# Properties predicted by machine learning

With ML-r²SCAN, we obtain for orthorhombic ZnMgSrAsP in #36 a max. longitudinal piezo coefficient d of 20.6 pC/N. Calculations on tetragonal SnTeO$_3$ in #76 with ML-r²SCAN yield a max. longitudinal piezo coefficient d of 14.1 pC/N. With ML-r²SCAN, we obtain for triclinic hafnium platinum oxide (HfPtO$_4$) in #1 a max. longitudinal piezo coefficient d of 3.9 pC/N. With ML-r2SCAN+U and HSE06, we obtain for monoclinic Co$_6$Mn$_2$MgAs$_2$O$_{18}$ in #8 a max. longitudinal piezo coefficient d of 2.1 pC/N. Calculations on trigonal CaGeSeO$_6$ in #149 with ML-r²SCAN yield a max. longitudinal piezo coefficient d of 1.1 pC/N. Calculations on BAlN2 in I-42d with ML-r²SCAN yield a max. longitudinal piezo coefficient d of 0.6 pC/N. Calculations on orthorhombic Cd$_2$HgSeS$_2$ in #36 with ML-r2SCAN+rVV10 and r2SCAN yield a max. longitudinal piezo coefficient d of 11.0 pC/N. With ML-r²SCAN, we obtain for MgFeSi2As4 in I-4 a max. longitudinal piezo coefficient d of 0.8 pC/N. Calculations on orthorhombic dysprosium aluminum oxide (Dy$_3$AlO$_6$) in #36 with ML-r²SCAN yield a max. longitudinal piezo coefficient d of 2.2 pC/N. With ML-r²SCAN, we obtain for Hg3AsS4Br in P63mc a max. longitudinal piezo coefficient d of 10.3 pC/N. With ML-r²SCAN, we obtain for rhombohedral Li$_3$SI in #146 a max. longitudinal piezo coefficient d of 7.4 pC/N. With ML-r2SCAN+rVV10 and r2SCAN, we obtain for TaIn3N2O6 in P21 a max. longitudinal piezo coefficient d of 6.7 pC/N. With ML-r²SCAN, we obtain for BeTeO3 in P41 a max. longitudinal piezo coefficient d of 5.1 pC/N. With ML-r2SCAN+U+rVV10 and PBEsol+U, we obtain for monoclinic Nb$_3$Ge$_2$As$_3$Se$_{16}$ in #8 a max. longitudinal piezo coefficient d of 12.2 pC/N. With ML-r²SCAN, we obtain for hexagonal Nb$_6$Sr$_3$Si$_4$O$_{26}$ in #189 a max. longitudinal piezo coefficient d of 12.5 pC/N. With ML-r2SCAN+rVV10 and r2SCAN, we obtain for monoclinic C$_{10}$H$_{18}$O$_2$ in #4 a max. longitudinal piezo coefficient d of 4.0 pC/N. Calculations on NO3Cl in P212121 with ML-r2SCAN+rVV10 and r2SCAN yield a max. longitudinal piezo coefficient d of 3.0 pC/N. With ML-r2SCAN+U and HSE06, we obtain for monoclinic hafnium vanadium oxide (HfV$_3$O$_9$) in #9 a max. longitudinal piezo coefficient d of 3.2 pC/N. Calculations on orthorhombic cadmium zinc sulfide (Cd$_2$ZnS$_3$) in #44 with ML-r2SCAN+rVV10 and r2SCAN yield a max. longitudinal piezo coefficient d of 5.3 pC/N. With ML-r²SCAN, we obtain for rhombohedral calcium tin nickel oxide (CaSn$_2$NiO$_6$) in #146 a max. longitudinal piezo coefficient d of 4.0 pC/N. With ML-r²SCAN, we obtain for NbLiSn in F-43m a max. longitudinal piezo coefficient d of 4.2 pC/N. Calculations on YZn2AgTe2S2 in P21 with ML-r2SCAN+rVV10 and r2SCAN yield a max. longitudinal piezo coefficient d of 5.9 pC/N. With ML-r²SCAN, we obtain for tetragonal BeMgSi$_2$As$_4$ in #82 a max. longitudinal piezo coefficient d of 0.7 pC/N. With ML-r²SCAN, we obtain for tetragonal calcium silver bismuth chloride (CaAgBiCl$_6$) in #102 a max. longitudinal piezo coefficient d of 4.5 pC/N. Calculations on tetragonal copper cadmium gallium telluride (CuCd$_2$GaTe$_4$) in #121 with ML-r2SCAN+rVV10 and r2SCAN yield a max. longitudinal piezo coefficient d of 1.2 pC/N. With ML-r²SCAN, we obtain for monoclinic ZnYCa$_4$Se$_5$O$_2$ in #8 a max. longitudinal piezo coefficient d of 8.9 pC/N. Calculations on CaGeTe2 in Pm with ML-r2SCAN+rVV10 and r2SCAN yield a max. longitudinal piezo coefficient d of 29.5 pC/N. With ML-r²SCAN, we obtain for rhombohedral Ga$_2$CaP$_2$O$_7$ in #155 a max. longitudinal piezo coefficient d of 1.3 pC/N. With ML-r²SCAN, we obtain for rhombohedral strontium lutetium oxide (Sr$_3$Lu$_4$O$_9$) in #155 a max. longitudinal piezo coefficient d of 1.0 pC/N. Calculations on monoclinic hafnium titanium oxide (HfTiO$_4$) in #4 with ML-r²SCAN yield a max. longitudinal piezo coefficient d of 10.1 pC/N. Calculations on monoclinic Bi$_3$La$_2$Sb$_3$O$_{15}$ in #7 with ML-r2SCAN+U yield a max. longitudinal piezo coefficient d of 9.4 pC/N. Calculations on tetragonal InCu$_2$AsTe$_4$ in #82 with ML-r2SCAN+rVV10 and r2SCAN yield a max. longitudinal piezo coefficient d of 2.3 pC/N.